## Nb3Fe on amorphous HfO2
ML-r²SCAN results
remark: a learned potential made the glass
unrelaxed work of separation: 3.07 J/m2

## crystalline Hf3VN4 on amorphous HfO2
ML-r²SCAN results
remark: a learned potential made the glass
unrelaxed work of separation: 2.47 J/m2

## CaMo on amorphous ZrO2
ML-r²SCAN results
remark: a learned potential made the glass
unrelaxed work of separation: 3.13 J/m2

## Ir3Co on amorphous SiO2
ML-r²SCAN results
remark: a learned potential made the glass
unrelaxed work of separation: 0.66 J/m2

## crystalline YZrN2 on amorphous ZrO2
ML-r²SCAN results
remark: a learned potential made the glass
unrelaxed work of separation: 2.64 J/m2

## Zr3Hf on amorphous ZrO2
ML-r²SCAN results
remark: a learned potential made the glass
unrelaxed work of separation: 4.24 J/m2

## CaY on amorphous HfO2
ML-r²SCAN results
remark: a learned potential made the glass
unrelaxed work of separation: 3.29 J/m2

## Au3Pt on amorphous SiO2
ML-r²SCAN results
remark: a learned potential made the glass
unrelaxed work of separation: 0.11 J/m2